Estimated by a model fitted to DFT

ML-r2SCAN+rVV10 predicts that the hexagonal tantalum digermanide (0001)/cubic magnesium stannide (111) interface (remark: this method failed a lab check: work of separation) has a work of interfacial separation of 1.7 J m-2.
ML-r2SCAN+rVV10 gives the cubic TbHg (100)/cubic VTc (111) interface a work of interfacial separation of 3.7 J m-2.
ML-r2SCAN+rVV10 gives I4/mmm TiGa3(101) on P21/m PbTi3O7(001) (remark: this method failed a lab check: work of separation) a work of interfacial separation of 1.3 J m-2.
ML-r2SCAN+rVV10 gives the tetragonal yttrium disilicide (101)/tungsten (110) (Im-3m) interface a work of interfacial separation of 3.8 J m-2.
ML-r2SCAN+rVV10 gives the cubic aluminum (100)/titanium dioxide (112) (I41/amd) interface (remark: this method failed a lab check: work of separation) a work of interfacial separation of 1.1 J m-2.
ML-r2SCAN+rVV10 gives the monoclinic SrBi2O4 (100)/hexagonal molybdenum diselenide (0001) interface a work of interfacial separation of 0.3 J m-2.
ML-r2SCAN+rVV10 gives the cubic zinc thioaluminate (111)/rhombohedral RbHoSe2 (0001) interface a work of interfacial separation of 0.8 J m-2.
ML-r2SCAN+rVV10 predicts that the tetragonal molybdenum monoboride (001)/orthorhombic Ag3Sn (100) interface has a work of interfacial separation of 2.2 J m-2.
ML-r2SCAN+rVV10 gives the rhombohedral arsenic (0001)/cubic aluminum phosphide (111)A interface (remark: this method failed a lab check: work of separation) a work of interfacial separation of 1 J m-2.
ML-r2SCAN+rVV10 gives the rhombohedral copper aluminum oxide (11-20)/tetragonal La2Pd2O5 (110) interface a work of interfacial separation of 1.6 J m-2.
ML-r2SCAN+rVV10 gives the hexagonal zirconium monotelluride (10-10)/orthorhombic Ru2Si (100) interface a work of interfacial separation of 2.5 J m-2.
ML-r2SCAN+rVV10 predicts that P63/mmc Ti3AlC2(0001) on R-3m Ba3Nb2O8(0001) (remark: this method failed a lab check: work of separation) has a work of interfacial separation of 0.4 J m-2.